A fitted model's guesses for materials that may not exist:

With ML-DFT-r2SCAN, we obtain for CuAuCaP₂ (I-4m2) a formation energy of -0.55 eV/atom.
With ML-r2SCAN+U, we obtain for the (312) surface plane of RuCuLa₂O₆ (P-1) (from the bulk band edges) an ionization potential of 4.61 eV.